Estimates for ideal, clean interfaces

NbSe3 (001) [P2_1/m]/CdSe (110) [F-43m] by surrogate r²SCAN+rVV10 (remark: this method failed a lab check: work of separation) -> interfacial work of separation 0.33 J m-2
IrSi (101) [Pnma]/ScB2 (10-11) [P6/mmm] by surrogate r²SCAN+rVV10 -> interfacial work of separation 3.44 J m-2